Estimates from a network trained on simulations

[an ML model of the study of adsorption in HSE06 (starting from r2SCAN's structures)] MoTa7N8(11-21) surface (P-62m): Cl adsorption energy (HSE06) = -2.46 eV
[ML-RPBE] UPAs2(102) surface (P4/nmm): ΔE_ads(CH3) at the RPBE level = 0.48 eV
[ML-RPBE] CsTl2PuBr6 (P21/c), (10-2) surface: ΔE_ads(OH) at the RPBE level = 0.49 eV
[an ML model of the study of adsorption in HSE06 (starting from r2SCAN+rVV10's structures)] Al2Cd2Te5(201) surface (C2): S adsorption energy (HSE06) = 0.15 eV